Ca1 Mn1 S4 Si1 in Pmn21; ML-DFT-r2SCAN; mean electron effective mass: 2.28 electron masses
Cs1 O8 S2 W1 in P-3; ML-r2SCAN+U; mean electron effective mass: 4.9 electron masses
ScAlV4Ga2O16 in P-1; ML-r2SCAN+rVV10; mean electron effective mass: 6.7 electron masses
C32H36Br2N4 in P-1; ML-HSE06 with spin-orbit coupling where it matters; mean electron effective mass: 5.0 electron masses
Rb4Au6Se3S2 in P31m; ML-r2SCAN+rVV10; mean electron effective mass: 0.50 electron masses
Br6 H1 Hg1 Pa1 in P312; ML-r2SCAN+rVV10; mean electron effective mass: 26.4 electron masses
SrAlCoRuO6 in Pc; ML-r2SCAN+U; mean electron effective mass: 8.3 electron masses
In1 N3 W1 in I-42d; ML-DFT-r2SCAN; mean electron effective mass: 0.55 electron masses
Fe1 S2 in Pa-3; ML-DFT-r2SCAN; mean electron effective mass: 0.47 electron masses
Cu2 Li3 O6 Ta1 in C2/m; ML-DFT-r2SCAN; mean electron effective mass: 7.0 electron masses
ordered Mg0.5Cd0.5Se in Pm; ML-r2SCAN+rVV10; mean electron effective mass: 0.185 electron masses
Ca1 P2 S4 in P1; ML-r2SCAN+rVV10; mean electron effective mass: 0.90 electron masses
F1 H3 Si1 in P21/c; ML-r2SCAN+rVV10; mean electron effective mass: 0.96 electron masses
C5H5N3OCo in P21/c; ML-r2SCAN+rVV10; mean electron effective mass: 9.6 electron masses
Al2 C1 O1 in Pna21; ML-DFT-r2SCAN; mean electron effective mass: 0.34 electron masses
Ag1 Bi1 Cd1 F8 Sn1 in P-6; ML-DFT-r2SCAN; mean electron effective mass: 1.09 electron masses
O3 Pr1 Y1 in Pnma; ML-DFT-r2SCAN; mean electron effective mass: 1.78 electron masses
F8 Hg1 K3 Tl3 in R-3m; ML-DFT-r2SCAN; mean electron effective mass: 0.86 electron masses
O6 Se2 Te1 in P21/c; ML-DFT-r2SCAN; mean electron effective mass: 0.79 electron masses
Mo3 O12 Sc2 in Pbcn; ML-r2SCAN+U; mean electron effective mass: 1.74 electron masses
Lu2 Mg1 O4 in I41/amd; ML-DFT-r2SCAN; mean electron effective mass: 0.43 electron masses
N24H20O10Te2 in C2/m; ML-r2SCAN+rVV10; mean electron effective mass: 4.2 electron masses
Ta4Si2Sb7As2Ir5 in P-1; ML-DFT-r2SCAN; mean electron effective mass: 0.57 electron masses
Cr1 F7 Tl3 in P4/mbm; ML-r2SCAN+U; mean electron effective mass: 1.54 electron masses
Cl4 Se1 W1 in I4; ML-r2SCAN+rVV10; mean electron effective mass: 1.89 electron masses
TaNb2Co3O12 in Cm; ML-DFT-r2SCAN; mean electron effective mass: 2.8 electron masses
Bi2 Ca2 Se5 in Cc; ML-r2SCAN+rVV10; mean electron effective mass: 0.35 electron masses
Lu2 Ni2 O7 in C2/m; ML-r2SCAN+U; mean electron effective mass: 2.41 electron masses
H1 La1 O2 in P21/m; ML-DFT-r2SCAN; mean electron effective mass: 0.70 electron masses
Ga2 S4 Te1 in I4/m; ML-HSE06 with spin-orbit coupling where it matters, over all directions; mean electron effective mass: 0.50 electron masses
CuHP2O6 in C2/c; ML-r2SCAN+rVV10; mean electron effective mass: 0.64 electron masses
Ba2AgPaS5 in Cmc21; ML-r2SCAN+rVV10; mean electron effective mass: 10.9 electron masses